Surrogate-model predictions

Compound	Space group	System	Theory	Remark	Result
monoclinic ZrO2	-	Y atom occupying a Zr site beside a Be atom occupying a Zr site	ML-HSE06	shallow levels aren't counted	thermodynamic charge transition level (+1/0) from the valence band 0.71 eV
bixbyite Y2O3	-	As_Y-Ge_Y pair	estimated HSE06	shallow levels aren't counted	-1/-3 charge-state transition energy above the VBM 4.33 eV
bulk 2H-WS2	-	1NN complex of the Al-on-W substitution with substitutional Cl on the S site	surrogate HSE06	shallow levels aren't counted	energy of the 0/-1 transition above the valence band top 0.04 eV
bulk 2H-WSe2	-	manganese in place of one tungsten atom beside gallium replacing a tungsten atom	estimated HSE06	shallow levels aren't counted	position of the -1/-2 level above the VBM 0.63 eV
β-Ga2O3	-	interstitial F atom next to C substituting for O	estimated HSE06	shallow levels aren't counted	transition level above valence band (+4/+3) 1.01 eV
hexagonal La2O3	P-3m1	Ge_La-P_La complex	ML-estimated HSE06	shallow levels aren't counted	E(-3/-5) − E_VBM 4.71 eV
rutile GeO2	P42/mnm	complex of substitutional carbon on the oxygen sublattice and substitutional yttrium on the germanium sublattice	surrogate HSE06	shallow levels aren't counted	-1/-2 level, VBM-referenced 3.05 eV
4H-SiC	P63mc	substitutional Al on the Si site paired with Ni at a site normally held by Si at nearest-neighbour distance	ML-estimated HSE06	shallow levels aren't counted	position of the -2/-3 level above the VBM 2.66 eV